Surrogate-model predictions

Q: What does ML-HSE06 give for C occupying one Hf site and Mg occupying one Si site on neighbouring sites in hafnon, HfSiO4 (remark: shallow levels aren't counted)?
A: The +2/+1 thermodynamic level below the CBM is 6.85 eV.

Task: estimate the estimated HSE06 result for the F_O-Na_Si complex in α-quartz SiO2 (remark: shallow levels aren't counted).
Answer: energy of the -1/-2 transition below the conduction band bottom 4.17 eV

Q: What does ML-predicted HSE06 give for the nearest-neighbour pair of the Ga_i defect and Cr at an interstitial site in β-Ga2O3 (remark: shallow levels aren't counted)?
A: The ε(+4/+3) measured down from the conduction band edge is 1.74 eV.

Task: estimate the ML-estimated HSE06 result for interstitial F in the first coordination shell of Nb on the C sublattice in diamond (remark: shallow levels aren't counted).
Answer: transition level below conduction band (0/-1) 0.73 eV

Task: estimate the ML-estimated HSE06 result for an extra, interstitial Cu atom beside Ti in place of one Mo atom in molybdenite (MoS2) [P63/mmc] (remark: shallow levels aren't counted).
Answer: transition level below conduction band (0/-1) 1.24 eV

Task: estimate the ML-estimated HSE06 result for Sc on the Si sublattice and substitutional Ge on the Si site side by side in beta-Si3N4 [P63/m] (remark: shallow levels aren't counted).
Answer: transition level below conduction band (-1/-3) 0.73 eV

Q: What does ML-predicted HSE06 give for Se on the O site beside Hf on the Zr site in baddeleyite (ZrO2) (remark: shallow levels aren't counted)?
A: The depth of the +5/+4 level below the CBM is 5.02 eV.

Q: What does ML-predicted HSE06 give for B on the C sublattice and Ag at a site normally held by C on neighbouring sites in 3C-SiC [F-43m] (remark: shallow levels aren't counted)?
A: The depth of the +1/0 level below the CBM is 1.41 eV.

Task: estimate the ML-estimated HSE06 result for the nearest-neighbour pair of Li at an interstitial site and P occupying one In site in zinc-blende InP (remark: shallow levels aren't counted).
Answer: transition level below conduction band (+3/+1) 0.87 eV

Task: estimate the ML-HSE06 result for the 1NN complex of the C_O substitutional defect with one Fe atom in an interstitial position in monoclinic HfO2 (remark: shallow levels aren't counted).
Answer: +4/+2 transition level relative to the CBM (downward) 3.35 eV

Task: estimate the ML-estimated HSE06 result for the Cd_Al-V_As complex in zinc-blende AlAs [F-43m] (remark: shallow levels aren't counted).
Answer: energy of the -1/-2 transition below the conduction band bottom 0.29 eV

Task: estimate the ML-predicted HSE06 result for La on Al's site next to interstitial Be in corundum (Al2O3) (remark: shallow levels aren't counted).
Answer: energy of the +3/+2 transition below the conduction band bottom 8 eV